Predictions of a model fitted to DFT for real and hypothetical materials (not calculations)

When orthorhombic Cd3 Pt1 [Cmcm, orthorhombic] is calculated with ML-DFT-r2SCAN, the electron-phonon resistivity at 300 K is 8.3 μΩ·cm.
When LaFe4In12 [Im-3] is calculated with ML-DFT-r2SCAN, the electron-phonon resistivity at 300 K is 87 μΩ·cm.
We ran ML-DFT-r2SCAN on LaPd2Si3 [P6/mmm] and found that its electron-phonon resistivity at 300 K is 21.9 μΩ·cm.
When orthorhombic B5 Be1 Co1 Sc2 [Amm2, orthorhombic] is calculated with ML-DFT-r2SCAN, the electron-phonon resistivity at 300 K is 22.1 μΩ·cm.
We ran ML-DFT-PBEsol on tetragonal Nb12 P6 Pd1 Te12 [P-4m2, tetragonal] and found that its electron-phonon resistivity at 300 K is 79 μΩ·cm.
We ran ML-DFT-r2SCAN on hexagonal Cu6 Ga1 Zn1 [P-6m2, hexagonal] and found that its electron-phonon resistivity at 300 K is 5.0 μΩ·cm.
When rhombohedral Os6 Si10 Sn1 Y3 [R3m, rhombohedral] is calculated with ML-PBEsol + SOC, the electron-phonon resistivity at 300 K is 126 μΩ·cm.
We ran ML-DFT-r2SCAN on orthorhombic Ba1 Mg3 [Cmcm, orthorhombic] and found that its electron-phonon resistivity at 300 K is 45.1 μΩ·cm.
We ran ML-DFT-r2SCAN on In2B6Ir2Ru3W6 [P4mm] and found that its electron-phonon resistivity at 300 K is 32.7 μΩ·cm.
We ran ML-DFT-r2SCAN on Co2GeAu [Pmc21] and found that its electron-phonon resistivity at 300 K is 27.9 μΩ·cm.
When tetragonal Cu1 Mn3 [P-4m2, tetragonal] is calculated with ML-DFT-PBEsol, the electron-phonon resistivity at 300 K is 57 μΩ·cm.
When Tb3LuHg9Rh [I4mm] is calculated with ML-DFT-PBEsol, the electron-phonon resistivity at 300 K is 36.0 μΩ·cm.
We ran ML-DFT-PBEsol on orthorhombic Al1 Cu6 Ge1 [Cmmm, orthorhombic] and found that its electron-phonon resistivity at 300 K is 6.1 μΩ·cm.
We ran ML-DFT-PBEsol on rhombohedral C1 Ti4 [R3m, rhombohedral] and found that its electron-phonon resistivity at 300 K is 126 μΩ·cm.
We ran ML-DFT-r2SCAN on monoclinic C3 N9 S4 Sn3 Zr20 [Pm, monoclinic] and found that its electron-phonon resistivity at 300 K is 57 μΩ·cm.
We ran ML-DFT-r2SCAN on Y2GaBi2Te3 [C2/m] and found that its electron-phonon resistivity at 300 K is 49 μΩ·cm.
When orthorhombic Au2 Hf1 [Cmcm, orthorhombic] is calculated with ML-PBEsol + SOC, the electron-phonon resistivity at 300 K is 24.9 μΩ·cm.
When hexagonal Co4 Cu1 Ni3 [P-6m2, hexagonal] is calculated with ML-PBEsol + SOC, the electron-phonon resistivity at 300 K is 3.04 μΩ·cm.
When rhombohedral Cu3 Hg2 Zn1 [R-3m, rhombohedral] is calculated with ML-DFT-r2SCAN, the electron-phonon resistivity at 300 K is 8.8 μΩ·cm.
When orthorhombic Bi1 In2 Pd7 Si6 Y4 [Cmm2, orthorhombic] is calculated with ML-DFT-r2SCAN, the electron-phonon resistivity at 300 K is 38.2 μΩ·cm.
When rhombohedral Al2 La1 Pt5 [R-3m, rhombohedral] is calculated with ML-PBEsol + SOC, the electron-phonon resistivity at 300 K is 22.0 μΩ·cm.
We ran ML-PBEsol + SOC on Nb2V3Ge [Pmmm] and found that its electron-phonon resistivity at 300 K is 73 μΩ·cm.
We ran ML-DFT-r2SCAN on orthorhombic Ge3 Ni9 P4 Ta3 V1 [Cmmm, orthorhombic] and found that its electron-phonon resistivity at 300 K is 64 μΩ·cm.
When rhombohedral Ag1 Cd1 Pt2 [R-3m, rhombohedral] is calculated with ML-DFT-r2SCAN, the electron-phonon resistivity at 300 K is 4.47 μΩ·cm.
We ran ML-DFT-PBEsol on Fe3Co4 [Cm] and found that its electron-phonon resistivity at 300 K is 2.99 μΩ·cm.
We ran ML-DFT-r2SCAN on triclinic Co1 Ni3 O6 [P-1, triclinic] and found that its electron-phonon resistivity at 300 K is 34.9 μΩ·cm.
When monoclinic B1 Co47 Ru1 Si23 [Pm, monoclinic] is calculated with ML-DFT-PBEsol, the electron-phonon resistivity at 300 K is 84 μΩ·cm.
When orthorhombic Co3 Fe1 In1 Rh2 S8 [Cmmm, orthorhombic] is calculated with ML-DFT-PBEsol, the electron-phonon resistivity at 300 K is 95 μΩ·cm.
We ran ML-DFT-r2SCAN on cubic As6 Ge7 Mg4 [Im-3m, cubic] and found that its electron-phonon resistivity at 300 K is 77 μΩ·cm.
We ran ML-DFT-r2SCAN on tetragonal As1 C1 Nb1 V1 [I-4m2, tetragonal] and found that its electron-phonon resistivity at 300 K is 30.0 μΩ·cm.
When Y3Ni2Si4 [C2/m] is calculated with ML-DFT-r2SCAN, the electron-phonon resistivity at 300 K is 37.3 μΩ·cm.
When Y6C2Se3S [C2/m] is calculated with ML-DFT-r2SCAN, the electron-phonon resistivity at 300 K is 29.8 μΩ·cm.